Estimated by a model fitted to DFT

With estimated HSE06, we obtain for C_int [+4] in θ-Al2O3 an activation energy for migration of 1.74 eV.

With ML-predicted r2SCAN, we obtain for Ge migration by the interstitial mechanism in LiTaO3 [R3c] (rhombohedral, charge 0) a long-range migration barrier of 0.77 eV.

Calculations on the interstitial W atom, q = +1 in GeO2 (rutile) with ML-predicted r2SCAN yield a migration barrier of 1.86 eV.

With ML-estimated r2SCAN, we obtain for interstitial Sb diffusion in WSe2 [P63/mmc] (bulk 2H, charge 0) a kinetic barrier to long-range diffusion of 1.08 eV.

Calculations on selenium hopping via vacancies in BN [P63/mmc] (hexagonal, on N's site, paired with a vacancy of N, charge +2) with ML-predicted r2SCAN yield a migration barrier of 5.56 eV.

With ML-predicted r2SCAN, we obtain for tin migration by the interstitial mechanism in ZnS [F-43m] (zinc-blende, charge 0) a migration energy of 0.78 eV.

Calculations on P migration by the interstitial mechanism in Ge [Fd-3m] (diamond-cubic, charge +1) with ML-predicted r2SCAN yield a migration barrier of 0.44 eV.

Calculations on Se_N–V_N pair in charge state +2 in Si2N2O [Cmc21] (orthorhombic) with estimated r2SCAN yield a migration enthalpy of 4.45 eV.

With ML-HSE06, we obtain for Cl substituting O and migrating via a O vacancy [+3] in rock-salt MgO a migration energy of 2.39 eV.

Calculations on interstitial P atoms, q = -1 in 3C-SiC with ML-HSE06 yield a migration energy of 1.61 eV.

Calculations on Hf migration by the interstitial mechanism in SnO [P4/nmm] (tetragonal, charge +1) with surrogate r2SCAN yield a kinetic barrier to long-range diffusion of 1.23 eV.

With ML-estimated r2SCAN, we obtain for substitutional Sn on the Cd sublattice diffusing with a Cd vacancy in charge state 0 in CdTe (zinc-blende) a migration barrier of 1.44 eV.

With estimated r2SCAN, we obtain for migration of interstitial As in Cu2O [Pn-3m] (cuprite, charge +1) a migration energy of 0.57 eV.

With estimated r2SCAN, we obtain for Ti on interstitial sites in charge state 0 in ZnSe (zinc-blende) a rate-limiting migration barrier of 1.15 eV.

Calculations on the 0 state of the Si interstitial in ZrO2 (monoclinic) with ML-predicted r2SCAN yield a hopping barrier for long-range diffusion of 2.23 eV.

Calculations on Br_O + V_O complex [+3] in In2O3 [Ia-3] (bixbyite) with ML-HSE06 yield a migration barrier of 2.09 eV.

Calculations on the Ni_C–V_C complex in rock-salt TaC with estimated r2SCAN yield a migration barrier of 3.99 eV.

With surrogate HSE06, we obtain for Ni migration by the interstitial mechanism in TiO2 [P42/mnm] (rutile, charge +1) a migration barrier of 0.46 eV.

Calculations on Ru_i in the +1 charge state in polar orthorhombic HfO2 with estimated r2SCAN yield a rate-limiting migration barrier of 2.56 eV.

Calculations on the interstitial I atom carrying total charge -1 in fluorite CaF2 with ML-predicted r2SCAN yield a rate-limiting migration barrier of 0.94 eV.

Calculations on vacancy-mediated Ca_Ga (V_Ga partner) carrying total charge +2 in zinc-blende GaSb with ML-predicted r2SCAN yield an energy barrier for diffusion (excluding formation) of 1.76 eV.

With ML-predicted r2SCAN, we obtain for C_Y–V_Y pair, q = -2 in rhombohedral YOF an energy barrier for diffusion (excluding formation) of 2.85 eV.

Calculations on La on Rh moving with a neighbouring V_Rh in Rh (fcc) with ML-predicted r2SCAN yield a migration energy of 2.25 eV.

Calculations on interstitial Ru diffusion in MoS2 [P63/mmc] (bulk 2H, charge 0) with ML-predicted HSE06 yield a migration barrier of 1.35 eV.